Estimates, from a fitted model

# ML-estimated highest optical phonon frequency [THz]; ML-estimated thermal conductivity [W/m·K]; ML-estimated atomic volume [Å³ per atom]; ML-estimated volume modulus [GPa]; ML-estimated polycrystalline shear modulus [GPa]
BeI0.1Br1.9 | 18.3 1.96 27.6 13.0 7.3
O3Rb2Ru | 21.1 1.72 18.42 45.2 18
Hf1.3Mo0.7P | 12.2 11.4 16.28 187 110
C2CsGa | 47.4 3.75 26.2 23.8 13
Y1.74Zn0.26Ru2O7 | 21.7 3.60 11.77 193 78
GeK2MgO4 | 24.0 2.57 15.49 59 27
B4Co3 | 25.0 29.9 7.77 266 140
AuC2Ir | 35.8 17.7 12.86 186 70
Mn2O6Rb2Sr | 19.9 1.63 14.60 74 41
K3I3O8 | 23.6 1.06 18.06 24.6 14
IrPSe4 | 14.0 5.3 23.2 35.5 20
LiO6RhSi2 | 30.8 6.0 10.36 118 68
Rb3Sb2As11 | 8.53 0.88 30.9 17.7 11
B3Na2SbTe8 [P21/c, No. 14] | 20.1 0.96 28.7 18.0 9
Na2Cd2B11.95Fe0.05O21 [C2/c, No. 15] | 46.1 3.62 10.72 70 34
Ba2N3 | 42.0 1.83 20.9 44.8 21
Br6Rb2Se [Fm-3m, No. 225] | 6.69 0.57 32.3 16.1 7.8
DyCdO3 | 18.3 4.22 14.03 140 47
CrGeSe3 | 10.4 2.78 22.2 41.0 22
AuCu4Ge [F-43m, No. 216] | 7.63 35.8 13.17 137 41
Ag3Ga3Li2S7 | 12.9 0.99 20.7 53 20
Na4CdP2 | 10.1 2.09 26.6 26.1 13
Fe3GdNd4S12 | 11.3 1.16 20.7 83 37
Na2MnF6 | 19.0 2.13 13.13 29.2 15